| formula | space group | system | theory | formation energy of a close antisite pair [eV] |
|---|---|---|---|---|
| Sr5ZnNb36O96 | Pm | Nb and Zn on each other's sites, charge: 0 | ML-r2SCAN meta-GGA | 1.2 |
| BaCa2Sb2Pd3S | I4/mmm | Ba and Pd on each other's sites, charge: 0 | ML-r2SCAN meta-GGA | 4.0 |
| Bi$_5$HfY$_3$ | P6$_3$/mcm | Hf_Y + Y_Hf antisite pair, charge: 0 | ML-r²SCAN+rVV10 | 1.3 |
| TaTiGaO$_6$ | P4$_2$nm | Ti_Ga + Ga_Ti antisite pair, charge: 0 | ML-r²SCAN+U | 0.0 |
| Na$_4$B$_2$BiP | Amm2 | B_Na + Na_B antisite pair, charge: 0 | ML-r2SCAN meta-GGA | 3.6 |
| Cu$_4$MnB$_2$P | I4/mcm | Cu_Mn + Mn_Cu antisite pair, charge: 0 | ML-r2SCAN meta-GGA | 0.3 |
| AuMg$_2$LaGe | I4mm | Mg_Au + Au_Mg antisite pair, charge: 0 | ML-r2SCAN meta-GGA | 1.1 |
| Ga$_2$AsP | I$\bar{4}$2d | As_Ga + Ga_As antisite pair, charge: 0 | ML-r2SCAN meta-GGA | 2.9 |